Approximate values: calculated results with some random noise added.

What does approximate r²SCAN (VASP, relaxed) give for the change in electron barrier height (ΔΦB,n) of B for Si in plane 1 (site 2, with 1 Ti and 4 Si as neighbours) at a contact of amorphous Ti0.33Si0.67 on Si, sample 3? 0.06 eV.
Based on approximate r²SCAN (Ansatz, unrelaxed), the change in electron barrier height (ΔΦB,n) for substitutional As on Si site 1 (2 Ge and 2 Si neighbors) in layer 1 of the a-Ti0.50(Si,Ge)0.50/Si0.5Ge0.5 interface (sample 12) is estimated at -0.58 eV.
In the approximate HSE06+SOC description of substitutional Al on Ge site 3 (4 Ti, 2 Ge and 1 Si neighbors) in the amorphous Ti0.50(Si,Ge)0.50 contact film on Si0.5Ge0.5 (sample 4), the change in electron barrier height (ΔΦB,n) is 0.10 eV.
Going by approximate r²SCAN (Ansatz, on VASP's structure), the change in electron barrier height (ΔΦB,n) for As_Si at the a-Ti0.50Si0.50/Si contact (plane 4, site 4, 4 Si neighbours, sample 15) should be -0.54 eV.
The short answer is that the approximate r²SCAN (Ansatz, on VASP's structure) change in electron barrier height (ΔΦB,n) for As for Ge in plane 4 (site 6, with 2 Ge and 2 Si as neighbours) at a contact of amorphous Ti0.50(Si,Ge)0.50 on Si0.5Ge0.5, wide sample 6 is about -0.4 eV.
Going by approximate r²SCAN (VASP, relaxed), the change in electron barrier height (ΔΦB,n) for Sb for Si in plane 3 (site 1, with 4 Si as neighbours) at a contact of amorphous Ti0.62Si0.38 on Si, sample 2 should be about -0.41 eV.
Density functional theory with approximate r²SCAN (Ansatz, unrelaxed) puts the change in electron barrier height (ΔΦB,n) for substitutional B on Ge site 5 in plane 1 of the Si0.5Ge0.5/amorphous Ti0.50(Si,Ge)0.50 interface (4 Ti and 2 Ge neighbors, wide sample 9) at -0.09 eV.
If approximate HSE06+SOC is used for Sb_Ge at the a-Ti0.50Ge0.50/Ge contact (plane 5, site 1, 4 Ge neighbours, sample 1), the resulting change in electron barrier height (ΔΦB,n) is -0.83 eV.
The approximate r²SCAN (VASP, relaxed, k points: 4) result for the change in electron barrier height (ΔΦB,n) of Ga for Si in plane 1 (site 1, with 1 Ge and 3 Si as neighbours) at a contact of amorphous Ti0.33(Si,Ge)0.67 on Si0.5Ge0.5, sample 3 is 0.2 eV.
